Estimated by a model fitted to DFT

According to ML-estimated r2SCAN+rVV10, Fm-3m PbF2(110) on Ia-3d Y3Al5O12(110) has a work of separation of 1.8 J/m².
According to ML-estimated r2SCAN+rVV10, Ca (001) on top of CaO (110) (remark: this method failed a lab check: a work of adhesion's change between two substrates) has a work of separation of 1.4 J/m².
At the ML-estimated r2SCAN+rVV10 level, SrNbO₃ (100) grown on Al (100) shows a work of separation of 1.8 J/m².
According to ML-estimated r2SCAN+rVV10, I4/mmm NbGa3(001) on P63mc BeO(10-10) (remark: this method failed a lab check: work of separation) has a work of separation of 0.8 J/m².